Estimates from a network trained on simulations for known or invented materials (not simulated directly).

| crystal | symmetry | system | theory | defect formation energy [eV] |
|---|---|---|---|---|
| NdTaO4 | P2/c | neutral O vacancy, O-rich | ML-hybrid DFT (HSE06) | 6.11 |
| tetragonal Ti10Co2N5TeI2 | P-4m2 | neutral N vacancy defect (VN), N-rich | ML-DFT (r2SCAN) | 3.96 |
| Hf3Sc8Mn4GaAg4Bi | Cm | neutral Hf vacancy, Hf-rich | ML-DFT (PBEsol) | 2.07 |
| tetragonal VSrH2O | I4/mcm | neutral O vacancy defect (Va_O), O-rich | ML-DFT (r2SCAN) | 5.97 |
| tetragonal Sn2AlCa | I4/mmm | neutral Ca vacancy defect (VCa), Ca-rich | ML-DFT (r2SCAN) | 2.37 |
| tetragonal ZrO2 | I4/mmm | neutral Zr vacancy defect (VZr), Zr-rich | ML-DFT (r2SCAN) | 15.44 |
| Au2USe4 | I41/a | neutral Se vacancy, Se-rich | ML-DFT (r2SCAN) | 1.77 |
| orthorhombic RhNiMgO4 | Imma | neutral Rh vacancy defect (VRh), Rh-rich | ML-r2SCAN+U | 4.62 |
| CaBe10AsN9 | P-1 | neutral Be vacancy, Be-rich | ML-DFT (r2SCAN) | 4.45 |
| trigonal K3YP2O8 | P-3m1 | neutral O vacancy defect (VO), O-rich | ML-DFT (r2SCAN) | 4.97 |
| tetragonal V2YLiO6 | P42/nmc | neutral O vacancy defect (Va_O), O-rich | ML-DFT (r2SCAN) | 4.24 |
| monoclinic Pd3Ti5Sc | C2/m | neutral Pd vacancy defect (VPd), Pd-rich | ML-DFT (PBEsol) | 2.83 |